Calculated results with some random noise added

| Formula | Space group | Case | Functional | Remark | Result |
|---|---|---|---|---|---|
| hexagonal lanthana | - | complex formed by O-site F and the O self-interstitial | approximate hybrid DFT (HSE06) | the host may rearrange around F_O–O_i(+1) | binding energy (F_{O} (q = +1) + O_{i} (q = 0) → (F_{O}-O_{i}) (q = +1), isolated defects minus complex) -0.25 eV |
| sapphire (aluminum oxide) | - | complex formed by Al-site Ca and Al-site Mg | approximate hybrid DFT (HSE06) | the host may rearrange around Ca_Al–Mg_Al(+1) | binding energy (Ca_{Al} (q = +1) + Mg_{Al} (q = 0) → (Ca_{Al}-Mg_{Al}) (q = +1), isolated defects minus complex) 1.7 eV |
| GaN (gallium(III) nitride) | - | complex formed by Ga-site Fe and Ga-site In | approximate hybrid DFT (HSE06) | - | binding energy (Fe_{Ga} (q = 0) + In_{Ga} (q = 0) → (Fe_{Ga}-In_{Ga}) (q = 0), isolated defects minus complex) 0.12 eV |
| Si (silicon) | - | complex formed by substitutional Sn and H at an interstitial site | approximate hybrid DFT (HSE06) | - | binding energy (neutral pair from neutral constituents, isolated defects minus complex) 0.25 eV |
| cubic calcium fluoride | - | complex formed by Ca-site La and the F self-interstitial | approximate hybrid DFT (HSE06) | the host may rearrange around La_Ca–F_i(-1) | binding energy (La_{Ca} (q = 0) + F_{i} (q = -1) → (La_{Ca}-F_{i}) (q = -1), isolated defects minus complex) 0.68 eV |
| C | Fd-3m | Mg on C's site next to a vacancy of C | approximate hybrid DFT (HSE06) | - | binding energy (Mg_{C} (q = +1) + V_{C} (q = 0) → (Mg_{C}-V_{C}) (q = +1), isolated defects minus complex) 7.94 eV |
| α-stannous oxide | - | complex formed by an O monovacancy and H at an interstitial site | approximate hybrid DFT (HSE06) | the atom fills the vacancy | binding energy (neutral pair from neutral constituents, isolated defects minus complex) 1.35 eV |
| 2H-MoS2 | P63/mmc | vacancy of S next to interstitial H | approximate hybrid DFT (HSE06) | - | binding energy (V_{S} (q = 0) + H_{i} (q = +1) → (V_{S}-H_{i}) (q = +1), isolated defects minus complex) 1.13 eV |
| HfZrO4 (HZO) | Pc | complex formed by Hf-site Sc and Hf-site Sr, ordered alloy phase | approximate hybrid DFT (HSE06) | the host may rearrange around Sc_Hf–Sr_Hf(+1); the host may rearrange around Sr_Hf(+1) | binding energy (Sc_{Hf} (q = 0) + Sr_{Hf} (q = +1) → (Sc_{Hf}-Sr_{Hf}) (q = +1), isolated defects minus complex) 0.16 eV |
| zinc-blende InP | F-43m | P on In's site next to a vacancy of In | approximate hybrid DFT (HSE06) | P_In–v_In can rearrange into a lower defect; v_In can rearrange into a lower defect | binding energy (P_{In} (q = +2) + V_{In} (q = -2) → (P_{In}-V_{In}) (q = 0), isolated defects minus complex) 1.74 eV |
| CuAu-I ordered InGaAs2 | P-4m2 | complex formed by As-site S and a Ga monovacancy, ordered alloy phase | approximate hybrid DFT (HSE06) | S_As–v_Ga(0) may not be converged; v_Ga can rearrange into a lower defect | binding energy (neutral pair from neutral constituents, isolated defects minus complex) 1.29 eV |
| monoclinic gallium(III) oxide | - | complex formed by Ga-site Ge and Ga-site Mg | approximate hybrid DFT (HSE06) | - | binding energy (neutral pair from neutral constituents, isolated defects minus complex) 4.14 eV |